Surrogate-model predictions

ML-DFT-r2SCAN run on zinc-blende CdTe, diffusion of interstitial Cr, q = +2 finished: migration barrier = 0.66 eV
ML-predicted DFT-r2SCAN run on orthorhombic Si2N2O, diffusion of interstitial B, q = 0 finished: migration barrier = 0.97 eV
ML-estimated DFT-r2SCAN run on InP (space group F-43m), Ag migration by the interstitial mechanism, zinc-blende, charge +2 finished: migration barrier = 0.61 eV
estimated DFT-HSE06 run on diamond-cubic C, diffusion of interstitial Cr, q = +1 finished: migration barrier = 1.84 eV
ML-DFT-HSE06 run on MgO (space group Fm-3m), Br migration by the vacancy mechanism, rock-salt, on O's site, paired with a vacancy of O, charge +3 finished: migration barrier = 2.56 eV
ML-DFT-HSE06 run on bixbyite In2O3, diffusion of interstitial Mn, q = +4 finished: migration barrier = 1.26 eV
ML-predicted DFT-r2SCAN run on WC-type TaN, migration of the Sn_{N}–v_{N} pair finished: migration barrier = 5.49 eV
ML-estimated DFT-r2SCAN run on 4H-SiC, diffusion of interstitial vanadium, q = 0 finished: migration barrier = 2.78 eV
ML-DFT-r2SCAN run on SiGe (space group F-43m), Zr migration by the interstitial mechanism, ordered zinc-blende, charge +2 finished: migration barrier = 1.93 eV
ML-DFT-r2SCAN run on GaSb (space group F-43m), Ge migration by the interstitial mechanism, zinc-blende, charge +2 finished: migration barrier = 1.13 eV
estimated DFT-HSE06 run on Al2O3 (space group R-3c), Sr migration by the interstitial mechanism, corundum, charge +2 finished: migration barrier = 3.04 eV
estimated DFT-r2SCAN run on β-Ga2O3, migration of the P_{O}–v_{O} pair, q = +1 finished: migration barrier = 2.47 eV